crystal  symmetry  theory  remark  result
SrSe2  C2/c  ML-r2SCAN+rVV10  without LO-TO splitting  highest Γ-point phonon frequency 210 cm^-1
amorphous Al70Ca23W7 oxynitride with 59% N  -  ML-r2SCAN+rVV10  a learned potential made the glass  mass per unit volume 3.49 g/cm3
Mo$_{6}$BaTe$_{6}$ (11$\bar{2}$4)  P$\bar{6}$, No. 174  ML-r2SCAN  -  work function φ 3.94 eV
Rb3GaO5  Pnma  ML-HSE06  -  estimated band gap E$_{g}$ 4.49 eV